- Sr5Sb2O9(O2) [C2]: ML-r²SCAN mean electron mass 0.8 m_e
- CrC7O5NHF2 [P-1]: ML-r2SCAN+rVV10 mean electron mass 10 m_e
- Cu6Na2Si6HO19 [P-1]: ML-r2SCAN+U mean electron mass 19 m_e
- Cs2NaYBr6 [I4/m]: ML-r2SCAN+rVV10 mean electron mass 2.1 m_e
- PbPdNpSrO6 [P21/c]: ML-r²SCAN mean electron mass 5 m_e
- Sc7La9O24 [P-1]: ML-r2SCAN+rVV10 mean electron mass 1.9 m_e
- Cd2K2Te2Se [C2/m]: ML-r2SCAN+rVV10 mean electron mass 0.25 m_e
- C28H28I2N2O12 [P-1]: ML-r2SCAN+rVV10 mean electron mass 8 m_e
- RbInC2O6 [R-3]: ML-r²SCAN mean electron mass 0.9 m_e
- Mg4N2Se [Cmcm]: ML-r²SCAN mean electron mass 0.23 m_e
- Ag3NdSe3 [R-3]: ML-r²SCAN mean electron mass 0.19 m_e
- TaEuSr2O6 [R-3]: ML-r²SCAN mean electron mass 9 m_e
- C14H20Ti2LiO8Br2 [P-1]: ML-r2SCAN+rVV10 mean electron mass 24 m_e
- TiLiCsGe2H4N6 [P-1]: ML-r2SCAN+rVV10 mean electron mass 3 m_e
- Sr4H14C20Br3N2F [R-3m]: ML-r2SCAN+rVV10 mean electron mass 1.1 m_e
- WLi3NaO5 [P-1]: ML-r²SCAN mean electron mass 6 m_e